Surrogate-model predictions

anatase TiO2 (I41/amd), As on O's site next to interstitial Cu / estimated hybrid DFT (HSE06) (remark: shallow levels aren't counted) / transition level below conduction band (+4/+2): 1.38 eV
m-HfO2, La_Hf–Mn_Hf center / estimated hybrid DFT (HSE06) (remark: shallow levels aren't counted) / transition level below conduction band (+2/+1): 5.38 eV